Approximate values from a learned model (not calculations).

ML-r2SCAN+U run on MgPd2F6 [#148] finished: effective mass of electrons = 12.8 m_e
ML-r2SCAN run on Ga3Cd2Sn [#191] finished: E_form = 0.16 eV atom⁻¹